A fitted model's guesses for real and hypothetical materials (not first-principles results).

SrHf<sub>0.5</sub>Ti<sub>0.5</sub>O<sub>3</sub>/LaAl<sub>0.5</sub>Sc<sub>0.5</sub>O<sub>3</sub> heterojunction on SrTiO<sub>3</sub>(001)
functional: an ML model of a dielectric-dependent hybrid + spin-orbit coupling
remark: this method failed a lab check
hole barrier from the first layer into the second: -0.1 eV

β-(Al<sub>0.375</sub>Ga<sub>0.625</sub>)<sub>2</sub>O<sub>3</sub>/β-(Al<sub>0.75</sub>Ga<sub>0.25</sub>)<sub>2</sub>O<sub>3</sub> heterojunction on β-Al<sub>0.5</sub>Ga<sub>1.5</sub>O<sub>3</sub>(001)
functional: an ML model of a dielectric-dependent hybrid + spin-orbit coupling
remark: this method failed a lab check
hole barrier from the first layer into the second: 0.2 eV

LaSc<sub>0.75</sub>Y<sub>0.25</sub>O<sub>3</sub>/Ba<sub>0.5</sub>Pb<sub>0.5</sub>ZrO<sub>3</sub> heterojunction on PbHfO<sub>3</sub>(001)
functional: an ML model of a dielectric-dependent hybrid + spin-orbit coupling
remark: this method failed a lab check
hole barrier from the first layer into the second: -0.5 eV

PbTiO<sub>3</sub>/BiYO<sub>3</sub> heterojunction on GdScO<sub>3</sub>(001)
functional: an ML model of a dielectric-dependent hybrid + spin-orbit coupling
remark: this method failed a lab check
hole barrier from the first layer into the second: -0.1 eV